Properties predicted by machine learning

a-(SiO2)0.667(K2O)0.2(Y2O3)0.133 / ML-r²SCAN with HSE06's shift (remark: a learned potential made the glass; this method failed a lab check) / predicted Tauc gap 6.09 eV
C30H24N4O2 (space group P3m1) / ML-DFT (r2SCAN) / hole mass 7.6 m_e
amorphous Ge59Si7Ta34 / ML-r²SCAN+rVV10 (remark: a learned potential made the glass) / formation energy 0.00 eV/atom
HfN4Y4 (231) (space group I4/m) / ML-DFT (r2SCAN) / surface energy 1.27 J/m2
GeIrTe4 (space group C2/m) / ML-hybrid DFT (HSE06) / predicted band gap 0.00 eV
CsKO8Pb3Sn3 (0001) (space group R3m) / ML-r²SCAN+rVV10 / surface energy 0.25 J/m2
Al2O3 with an InTl overlayer / ML-DFT (r2SCAN) (remark: a learned potential made the glass) / unrelaxed work of separation 0.30 J/m²
tetragonal ZnGa2Se4(001)/hexagonal GaN(10-10), coincidence cell 2 / ML-r²SCAN+rVV10 (remark: this method failed a lab check) / work of separation 1.36 J/m²
CuRhScSn (space group F-43m) / ML-DFT (r2SCAN) / plasma frequency 4.57 eV
NiS6Sr3 (space group P21/c) / ML-r²SCAN and HSE06 / static dielectric constant 13.5
C15 ScNi2(111)/rhombohedral BiFeO3(11-20) / ML-r²SCAN+rVV10 with HSE06 band edges (remark: this method failed a lab check) / electron barrier 1.02 eV
Al3Sc(111)/Sn-terminated 211 MAX-type Zr2SnC(0001) interface / ML-r²SCAN+rVV10 (remark: this method failed a lab check) / work of separation 2.05 J/m²
GdB2/SiGe(110) interface / ML-r²SCAN with HSE06 band edges (remark: this method failed a lab check; 4f levels left out) / electron barrier 0.67 eV
Co2Hf2N5Nb (0001) (space group P63/mmc) / ML-DFT (r2SCAN) / surface energy 1.57 J/m2
In0.75Ga0.25As0.8125Sb0.1875/In0.25Al0.75As0.5Sb0.5 on InAs(001) / ML-HSE06 + SOC (remark: this method failed a lab check) / electron barrier from the first layer into the second 1.13 eV
CoMn3O4 (space group Pmn21) / ML-r²SCAN+U / hole mass 4.2 m_e
CaO6RaRuY (space group Pc) / ML-DFT (r2SCAN) (remark: without LO-TO splitting) / highest zone-center phonon 738 cm-1
cubic ZrN(100)/trigonal BaMg2Bi2(0001) / ML-r²SCAN+rVV10 with HSE06 band edges (remark: this method failed a lab check) / electron barrier 0.05 eV
As2BaCdZn (space group Cmme) / ML-r²SCAN+rVV10 / hole mass 0.40 m_e
In0.125Al0.25Ga0.625N/AlxGa1−xN (x = 0.125) heterojunction grown on GaN(0001) / ML-HSE06 + SOC (remark: this method failed a lab check) / electron barrier from the first layer into the second 0.23 eV
SeTe3Zn4 (space group P-43m), H interstitial (H_i) / an ML model of the study of a defect (r²SCAN+rVV10, against HSE06's band edges) (remark: further charges may be stable) / defect's formation energy in mid-gap, under the growth that favours it 2.13 eV
GeRu2Sc3 (space group P4/mmm) / ML-DFT (r2SCAN) / bulk modulus 130 GPa
ZrO2 with a crystalline VC overlayer, with 7 O/nm² at the interface / ML-DFT (r2SCAN) (remark: a learned potential made the glass; this method failed a lab check) / effective work function 4.18 eV
Sm2IrIn2 (space group C2/m), (001) surface / ML-DFT (r2SCAN) / surface energy 0.97 J/m2
AuGa2Ti (space group Cmcm) / ML-DFT (r2SCAN) / shear modulus 46.8 GPa
H3NNaRbSn2 (21-1) (space group P21/c) / ML-r²SCAN+rVV10 / ionization potential 3.40 eV
F4NaTl (11-20) (space group P63mc) / ML-DFT (r2SCAN) / ionization potential 9.11 eV
AlxGa1−xN (x = 0.4375)/In0.1875Al0.6875Ga0.125N heterojunction grown on GaN(10−10) / ML-HSE06 + SOC (remark: this method failed a lab check) / electron barrier from the first layer into the second -0.27 eV
Er0.7Hf0.3O1.65 deposited on 4H-SiC / ML-r²SCAN with hybrid band edges (remark: a learned potential made the glass; this method failed a lab check; 4f levels left out) / electron barrier 0.25 eV
GeLiO5Sb (space group C2/c) / ML-DFT (r2SCAN) / static dielectric constant 9.8
Ag2Te3Zr (space group C2/m) / ML-DFT (r2SCAN) (remark: without LO-TO splitting) / highest zone-center phonon 196 cm-1
CsH4Li3O3Se6Ta2 (space group P21/m) / ML-r²SCAN+rVV10 / hole mass 1.92 m_e